Estimates, from a fitted model

Columns: ML-estimated Young's modulus [GPa]; ML-estimated volume per atom [Å³]; ML-estimated highest phonon frequency [THz]; ML-estimated shear modulus μ [GPa]
Ti0.44Zr0.56B2 | 543 9.45 25.0 245
Yb6Mn23 (Fm-3m) | 121 16.44 7.71 49.9
Fe0.91Pd0.09 | 187 12.40 9.49 70
Ta0.4V0.6C | 492 9.99 21.7 214
Co0.97Ni0.03 | 209 11.10 8.34 80
Mn2N2Sr3Zr3 | 98 22.0 14.5 38.8
MoN0.752O0.188 | 363 10.63 19.8 142
Co0.11Nb0.89C | 438 10.98 21.3 180
TiN0.784O0.196 (Fm-3m, No. 225) | 412 9.70 17.7 168
Ta0.81Zr0.19C | 505 11.24 20.0 216
BaSbF7 | 51 14.90 19.3 20.7
Mg2Sc4Fe2Si4C | 182 15.95 14.5 74
C5Hf4Si2Sn2Ti5 | 262 14.42 19.1 108
Nb6AlSiC4 | 318 13.07 19.9 130
Fe0.89Ni0.11 | 181 11.92 9.42 68
NbV2 | 108 15.34 10.3 40.4